Surrogate-model predictions

- monoclinic hafnium(IV) oxide, barium–boron complex (Ba_Hf–B_Hf): ML-estimated HSE06 binding energy E_b (> 0 is attractive) for B_Hf^1- + Ba_Hf^2- -> (B_Hf–Ba_Hf)^3- 0.98 eV
- 4H-SiC in P63mc, Sb on Si's site next to interstitial Mn: estimated HSE06 (remark: shallow levels aren't counted) E(0/1+) - E_VBM 2.6 eV